amorphous Nb42La23Y19Al16 oxynitride with 60% N
functional: ML-r²SCAN with HSE06's shift
remark: a learned potential made the glass; this method failed a lab check
index of refraction (n) for 633 nm light: 2.472

RbLa(SO4)2 [P21/c], (10-2) surface
functional: ML-r2SCAN
estimated Eg,surf: 4.90 eV

La4MnGa6Fe [P63/mmc]
functional: ML-r2SCAN
interconnect figure of merit ρλ: 32.3 ×10⁻¹⁶ Ω m²

ZnSiO₃ [Pnma]
functional: ML-r2SCAN
highest LO phonon frequency at Γ: 908 cm⁻¹